Estimated by a model fitted to DFT

estimated r2SCAN+rVV10 run on Ir(110) with a Ti3InN(110) overlayer finished: ideal work of separation (W_sep) = 6.15 J m-2
estimated r2SCAN+rVV10 run on Zr3O(11-23) with an YH2(111) overlayer finished: ideal work of separation (W_sep) = 2.07 J m-2
estimated r2SCAN+rVV10 run on ZrSi(001) with a Co2AlSi2(01-11) overlayer finished: ideal work of separation (W_sep) = 2.72 J m-2
estimated r2SCAN+rVV10 run on Mo(100) with a Ti2AlC(0001) overlayer finished: ideal work of separation (W_sep) = 4.4 J m-2
estimated r2SCAN+rVV10 run on CuTe(001) with a Ni3Se2(01-12) overlayer finished: ideal work of separation (W_sep) = 0.27 J m-2
estimated r2SCAN+rVV10 run on KBr(110) with a LaMg3(110) overlayer (remark: this method failed a lab check: work of separation) finished: ideal work of separation (W_sep) = 0.36 J m-2
estimated r2SCAN+rVV10 run on InSb(110) with a Nb3S4(10-10) overlayer (remark: this method failed a lab check: work of separation) finished: ideal work of separation (W_sep) = 1.15 J m-2
estimated r2SCAN+rVV10 run on SrS(100) with a LiI(110) overlayer finished: ideal work of separation (W_sep) = 0.33 J m-2
estimated r2SCAN+rVV10 run on Ag2GeO3(010) with a hexagonal NbN(10-10) overlayer (remark: this method failed a lab check: work of separation) finished: ideal work of separation (W_sep) = 1.34 J m-2
estimated r2SCAN+rVV10 run on K2S(111) with an YAg(111) overlayer (remark: this method failed a lab check: work of separation) finished: ideal work of separation (W_sep) = 1.03 J m-2
estimated r2SCAN+rVV10 run on W(110) on ZrN(110) (rock salt structure) (remark: this method has passed no lab check, and failed one on pairs that react) finished: separation work = 4.1 J m-2
estimated r2SCAN+rVV10 run on MgAg(100) with a HfC(100) overlayer finished: ideal work of separation (W_sep) = 2.63 J m-2
estimated r2SCAN+rVV10 run on BiCuS2(001) with a rhombohedral BaTiO3(11-20) overlayer finished: ideal work of separation (W_sep) = 0.47 J m-2
estimated r2SCAN+rVV10 run on ThTe(110) with a PtCoO2(01-12) overlayer finished: ideal work of separation (W_sep) = 2.92 J m-2
estimated r2SCAN+rVV10 run on CaCO3(0001) with a Cu(111) overlayer (remark: this method failed a lab check: work of separation) finished: ideal work of separation (W_sep) = 0.61 J m-2
estimated r2SCAN+rVV10 run on KNdTe2(10-14) with a SrMg(100) overlayer (remark: this method failed a lab check: work of separation) finished: ideal work of separation (W_sep) = 0.69 J m-2